Q: What does ML-r²SCAN and r²SCAN+rVV10 give for Ba4SnTe5 in I4/mmm?
A: The high-frequency dielectric constant is 8.

Task: estimate the ML-r²SCAN result for orthorhombic C3 Ca2 in Fdd2.
Answer: high-frequency dielectric constant 6.7

Task: estimate the ML-r²SCAN result for monoclinic Ir1 S1 Sb1 in P21/c.
Answer: high-frequency dielectric constant 15

Q: What does ML-HSE give for triclinic F19 Mo3 N2 Sb1 in P1?
A: The high-frequency dielectric constant is 2.2.

Task: estimate the ML-HSE result for tetragonal Cl4 Tc1 in I41/amd.
Answer: high-frequency dielectric constant 4.3

Q: What does ML-r²SCAN+U give for monoclinic O9 Pb1 Si1 Zr3 in C2/m?
A: The high-frequency dielectric constant is 4.6.

Q: What does ML-r²SCAN+U and HSE06 give for monoclinic O4 Tc1 Ti1 in P2/c?
A: The high-frequency dielectric constant is 7.1.

Q: What does ML-r²SCAN and r²SCAN+rVV10 give for orthorhombic Ag2 S1 Sn1 Te2 in Cmc21?
A: The high-frequency dielectric constant is 12.

Task: estimate the ML-HSE result for monoclinic Ba6 O1 S5 in C2/m.
Answer: high-frequency dielectric constant 4.2

Q: What does ML-HSE give for LiScSe2 in R-3m?
A: The high-frequency dielectric constant is 6.6.

Task: estimate the ML-r²SCAN and HSE06 result for monoclinic Ge1 Hg1 O8 P2 in C2/m.
Answer: high-frequency dielectric constant 2.9

Task: estimate the ML-r²SCAN result for monoclinic Al1 In5 Lu6 O18 in Cm.
Answer: ε_∞ (r2SCAN) 4.0

Task: estimate the ML-HSE result for rhombohedral Ca1 Ga2 O6 Pd1 in R-3.
Answer: high-frequency dielectric constant 4.3

Q: What does ML-r²SCAN give for tetragonal Bi2 O2 Se1 in I4/mmm?
A: The ε_∞ (r2SCAN) is 11.

Task: estimate the ML-r²SCAN result for Ba7SrSn12O32 in Cm.
Answer: ε_∞ (r2SCAN) 3.6

Task: estimate the ML-HSE result for monoclinic O4 Pb1 Se1 in P21/c.
Answer: high-frequency dielectric constant 3.7

Task: estimate the ML-HSE result for monoclinic B2 Li1 Mg1 N4 Y1 in C2/c.
Answer: high-frequency dielectric constant 4.2

Task: estimate the ML-r²SCANh result for monoclinic As1 In1 S3 in P21/m.
Answer: high-frequency dielectric constant 8

Task: estimate the ML-r²SCAN result for ErGaO3 in Cm.
Answer: high-frequency dielectric constant 3.9

Q: What does ML-r²SCAN and r²SCAN+rVV10 give for orthorhombic Cs1 Cu2 K1 S4 Ti1 in Fdd2?
A: The high-frequency dielectric constant is 5.0.

Q: What does ML-HSE give for triclinic Ba2 O10 Ra3 Ta2 in P1?
A: The high-frequency dielectric constant is 3.9.

Task: estimate the ML-r²SCAN+U and HSE06 result for tetragonal F2 O1 Se2 V2 Zn2 in I4/mmm.
Answer: high-frequency dielectric constant 5.3

Task: estimate the ML-r²SCANh result for scheelite-type RbReO4.
Answer: high-frequency dielectric constant 2.5

Q: What does ML-r²SCAN give for triclinic K3 Li6 S2 Sb4 Se12 in P-1?
A: The ε_∞ (r2SCAN) is 5.1.